Surrogate-model predictions

Crystal & Method & Remark & Separation work [J m-2] \\
\hline
IrSi (011) on hexagonal CdS (11$\bar{2}$0) & surrogate r²SCAN+rVV10 & this method failed a lab check: work of separation & 1.24 \\